Estimates only: a machine-learned model predicted what each named method would give, and no value below is a calculation or measurement. Some random noise has been added.

Result for the Si_As substitutional defect directly beside an extra Al atom between lattice sites in InGaAs2, surrogate HSE06 level, association energy (energy released on pairing, with all species neutral): 1.4 eV.
Note on the Co interstitial where amorphous Ga2O3 meets Si(001) (remark: an idealized interface; a learned potential made the glass): interfacial segregation energy with surrogate r2SCAN is about 0.04 eV.
The value we adopt for the surrogate r2SCAN solute segregation energy (energy with the dopant at its preferred interface site less that with it in the semiconductor) of one vanadium atom in an interstitial position where Ca5Ge3 (relaxed from COD 1525750) meets SiGe(001) (remark: an idealized interface) is about -1.3 eV.
Modelling an extra Al atom between lattice sites placed at the Ti2In5-on-Si(001) interface (remark: an idealized interface) with surrogate r2SCAN, one finds that the segregation energy (negative when the best interface site is more stable than a site inside the semiconductor) is about -2.8 eV.
The relaxed film-substrate work of separation obtained with surrogate r2SCAN+rVV10 for the Pt(111)-on-lithium niobate-type LiNbO3(11-20) interface carrying H at a dose of 9.8e14 cm^-2 (remark: this method failed a lab check: a work of adhesion's change between two substrates) is 0.55 J/m2.
With surrogate HSE06, the neutral-interstitial binding energy for a single O interstitial held at a monovacancy with four N substituted in its first shell in germanium is 1.27 eV.
The short answer is that the surrogate r2SCAN dopant segregation energy (best interface site relative to the semiconductor interior, negative if the interface is preferred) for one Fe atom in an interstitial position located at the Si(111)/PdCu3 boundary (remark: an idealized interface) is -2.08 eV.
Method: surrogate HSE06; property: neutral binding energy (referenced to the two isolated neutral defects, positive if pairing is favoured); structure: the 1NN complex of Cr at a site normally held by Ge with a substitutional Zn atom in Ge (Fd-3m); value: 0.0 eV.
Going by surrogate HSE06, the binding energy (drop in energy from two distant neutral defects to one neutral pair) for As substituting for P with a vacancy on the Ga sublattice as its nearest neighbour in GaP should be 0.5 eV.
Entry for CuZn(110) in contact with rock salt-type TaN(001) across an interface containing S at 12.1 atoms per nm² (remark: this method has passed no lab check, and failed one on pairs that react): surrogate r2SCAN+rVV10 relaxed separation work (lower of the values for leaving the impurity on the film or on the substrate) = about 1.07 J/m2.
The surrogate HSE06 data give the binding energy (separated minus paired, all defects neutral) for the Au interstitial with a single Ta atom replacing Si as its nearest neighbour in Si as 3.26 eV.
Surrogate r2SCAN+rVV10 predicts the relaxed separation work (lower of the values for leaving the impurity on the film or on the substrate) for W(110) deposited over 0.20 ML of B on TaN-ended ε-Fe2N-type Ta2N(10-11) (remark: this method has passed no lab check, and failed one on pairs that react) to be 4.2 J/m2.
Density functional theory with surrogate r2SCAN puts the segregation energy per atom (most stable interface position minus a position inside the semiconductor) for an interstitial Li atom at the boundary between SiGe(001) and a film of Mg (remark: an idealized interface) at -1.2 eV.
Surrogate HSE06 puts the defect-pair binding energy for the nearest-neighbour pair of substitutional Ca and Ga substituting for Ge in Ge (Fd-3m) (remark: all defects neutral) at about 0.69 eV.
The table lists the surrogate r2SCAN work of adhesion (energy per area to part the interface into relaxed surfaces, leaving the impurity where the energy is lower) for the Fe(110)/Co-ended FeSi-type CoSi(111) interface with N at a dose of 6.0e14 cm^-2 (remark: not checked against measurements) as 2.9 J/m².
